Machine-learning estimates, not calculations

## monoclinic zirconium dioxide (No. 14), Va$_{O}$-Sn$_{Zr}$ pair
ML-estimated DFT-HSE06 results
E$_{bind}$ for (Sn$_{Zr}$-Va$_{O}$)′′ from Sn$_{Zr}$′′ + Va$_{O}^{×}$ (energy released on pairing): 1.15 eV

## monoclinic hafnia (No. 14), Mn$_{i}$-Sc$_{Hf}$ pair
ML-predicted DFT-HSE06 results
E$_{bind}$ for (Sc$_{Hf}$-Mn$_{i}$)$^{••••}$ from Sc$_{Hf}$′ + Mn$_{i}^{•••••}$ (energy released on pairing): 1.69 eV

## wurtzite GaN (P63mc), Zn on Ga's site next to interstitial Co
ML-predicted DFT-HSE06 results
E$_{bind}$ for (Zn$_{Ga}$-Co$_{i}$)$^{••}$ from Zn$_{Ga}^{×}$ + Co$_{i}^{••}$ (energy released on pairing): 1.6 eV

## α-Al2O3 (R-3c), Be on Al's site next to Cl on O's site
ML-DFT-HSE06 results
remark: shallow levels aren't counted
(1+/0) level relative to the valence band maximum: 0.83 eV

## 4H-silicon carbide (No. 186), N$_{i}$-B$_{C}$ pair
estimated DFT-HSE06 results
E$_{bind}$ for Fermi level in the middle of the gap (energy released on pairing): 1.24 eV

## monoclinic HZO (No. 7), Be$_{i}$-C$_{Zr}$ pair, an ordered alloy
estimated DFT-HSE06 results
E$_{bind}$ for Fermi level in the middle of the gap (energy released on pairing): 1.79 eV

## low quartz (silicon dioxide), Se$_{O}$-Ge$_{Si}$ pair
ML-predicted DFT-HSE06 results
E$_{bind}$ for neutral pair from neutral constituents (energy released on pairing): 0.53 eV

## beta-gallium(III) oxide (No. 12), Si$_{Ga}$-C$_{Ga}$ pair
ML-DFT-HSE06 results
E$_{bind}$ for (C$_{Ga}$-Si$_{Ga}$)$^{×}$ from C$_{Ga}^{•}$ + Si$_{Ga}^{•}$ + 2 e⁻ (energy released on pairing): 0.33 eV